Estimates, from a fitted model

Columns: ML-estimated band gap [eV]; ML-estimated Debye temperature [K]
CsV4H11O16 3.01 319
K2HfCu2P4 1.23 259
Al2 Fe1 S4 1.93 366
Ga0.9Fe0.1N 2.76 583
K2Sr4Zr8O19.95S1.05 (No. 2) 4.27 485
Ba0.2Sr0.8La2Ti3O10 3.41 486
As4 Cs1 Er1 O12 4.59 330
SrLi2Ta4O12 4.10 431
Ba1 F2 Fe1 In1 O3 2.41 352
K3 P5 S18 Zr2 2.67 223
TbMn0.95Ga0.05O3 (No. 62) 1.42 453
Ba1 Li1 P1 Se4 2.61 187
Cs2SnBr3Cl3 3.52 121
Ba1 Ca1 K1 S3 3.30 266
Be1 P1 S3 3.63 313
Ag5Sb0.99Bi0.01S4 1.56 148